formula & symmetry & case & method & remark & result \\
\hline
monoclinic Ge$_{4}$SiO$_{4}$TeSe$_{5}$ & P2/c & - & ML-r²SCAN & - & static permittivity 6.17 \\
trigonal NaInP$_{2}$Se$_{6}$ & P-31c & - & ML-r²SCAN & - & mean electron mass 0.30 electron masses \\
a-Y$_{0.66}$Si$_{0.23}$Al$_{0.11}$O$_{1.615}$ & - & - & ML-r²SCAN & a learned potential made the glass & formation energy -3.47 eV/atom \\
(120) orthorhombic CuPO$_{3}$ surface & Pnma & - & ML-r2SCAN+U & - & surface energy 0.29 J/m² \\
tetragonal Pt$_{2}$Si(100) contact on rhombohedral Ge$_{4}$As$_{2}$Te$_{7}$(0001) & - & - & ML-r2SCAN+rVV10 with HSE06 band edges & this method failed a lab check & electron barrier 0.12 eV \\
rhombohedral Sc$_{4}$Mg$_{3}$Ag & R-3m & - & ML-PBEsol & - & energy of formation -0.08 eV per atom \\
CuZn(110)–single-layer ZrSe$_{2}$ interface & - & - & ML-r2SCAN+rVV10 & - & unrelaxed work of separation 0.69 J/m² \\
rhombohedral LiLaS$_{2}$ & R-3m & - & ML-HSE06 & - & electronic permittivity 5.17 \\
YH$_{2}$ on an AlN(000-1) substrate & - & - & ML-r2SCAN with HSE06 band edges & this method failed a lab check & electron barrier 2.43 eV \\
Ti$_{3}$In/amorphous ZrO$_{2}$, with 4.5 O/nm² at the interface & - & - & ML-r²SCAN & a learned potential made the glass; this method failed a lab check & effective work function 3.68 eV \\
(110) tetragonal CaMg$_{2}$Si$_{2}$ surface & P4/mmm & - & ML-r²SCAN & - & work function 3.47 eV \\
trigonal Mn$_{4}$Al$_{2}$CN & P-3m1 & - & ML-r²SCAN & - & plasma frequency 2.63 eV \\
Hg3In2Se6 & P42/m & - & ML-r2SCAN+rVV10 & - & energy of formation -0.39 eV per atom \\
Zr2Pd on 6H-SiC(000-1) & - & - & ML-r2SCAN with HSE06 band edges & this method failed a lab check & electron barrier 0.96 eV \\
orthorhombic Hf$_{5}$ZnSnSb$_{2}$ & Cmcm & - & ML-r²SCAN & - & bulk modulus 124 GPa \\
ZnSnP2 & I-42d & P vacancy & ML-DD-RSH-CAM & further charges may be stable & transition level above valence band (0/-1) 1.00 eV \\
MoZn2Ga & P4/mmm & (102) surface & ML-r²SCAN & - & work function 4.60 eV \\
triclinic Y$_{11}$Cr$_{4}$ThAu$_{20}$ & P1 & - & ML-PBEsol & - & bulk modulus 106 GPa \\
a-Ni$_{89}$P$_{11}$ & - & - & ML-r²SCAN & a learned potential made the glass & formation energy -0.05 eV/atom \\
In0.75Ga0.25As/AlAs0.75Sb0.25 on InP(001) & - & - & ML-HSE06 with spin–orbit coupling & this method failed a lab check & hole barrier from the first layer into the second 0.23 eV \\
Ti2Ni9Pd & P4/mmm & neutral Ni vacancy, Ni-rich & ML-r²SCAN & - & defect formation energy 1.41 eV \\
Al$_{0.0625}$Ga$_{0.9375}$As$_{0.0625}$Sb$_{0.9375}$/InAs heterojunction on InAs(110) & - & - & ML-HSE06 with spin–orbit coupling & this method failed a lab check & hole barrier from the first layer into the second 0.57 eV \\
monolayer WS2 on TaC(100) & - & - & ML-r2SCAN+rVV10 & - & unrelaxed work of separation 0.65 J/m² \\
tetragonal ReAg$_{5}$O$_{6}$ & P-4m2 & - & ML-r²SCAN & - & hole mass 1.63 m_e \\